Machine-learning estimates, not calculations

Within ML-HSE06, the Lu–Na complex (Lu_{Hf}–Na_{i}) in HfO2 in Pca21 is found to have a complex binding energy (Lu_{Hf}[-] + Na_{i}[+] -> (Lu_{Hf}-Na_{i})[0], positive if bound) of 0.27 eV.
The Mg–N complex (Mg_{Mo}–N_{i}) in molybdenite (MoS2) in P63/mmc was studied in estimated HSE06, where its complex binding energy (neutral pair from neutral constituents, positive if bound) equals 1.84 eV.
Within estimated HSE06, the C–H complex (C_{Zn}–H_{i}) in cubic ZnTe is found to have a complex binding energy (C_{Zn}[0] + H_{i}[-] -> (C_{Zn}-H_{i})[-], positive if bound) of 1.39 eV.
The Ag–Sn complex (Ag_{In}–Sn_{Ga}) in InGaZnO4 in P2/m (ordered mixed crystal) was studied in estimated HSE06, where its complex binding energy (EF at the VBM, positive if bound) equals -0.2 eV.
Within surrogate HSE06, the Cd–Cl complex (Cd_{Ga}–Cl_{i}) in wurtzite GaN is found to have a complex binding energy (Cd_{Ga}[-] + Cl_{i}[+] -> (Cd_{Ga}-Cl_{i})[0], positive if bound) of 0.85 eV.
A pair made of Li at the Zr position and a vanadium interstitial defect in monoclinic ZrO2 in P21/c was studied in ML-HSE06, where its complex binding energy (Li_{Zr}[3-] + vanadium_{i}[3+] -> (Li_{Zr}-vanadium_{i})[0], positive if bound) equals 3.47 eV.
Within ML-predicted HSE06, the K–Sb complex (K_{Sn}–Sb_{Sn}) in alpha-SnO is found to have a complex binding energy (neutral pair from neutral constituents, positive if bound) of 0.86 eV.
The Ag–B complex (Ag_{Al}–B_{Al}) in wurtzite AlN in P63mc was studied in ML-HSE06, where its complex binding energy (Ag_{Al}[+] + B_{Al}[+] -> (Ag_{Al}-B_{Al})[2+], positive if bound) equals 0.22 eV.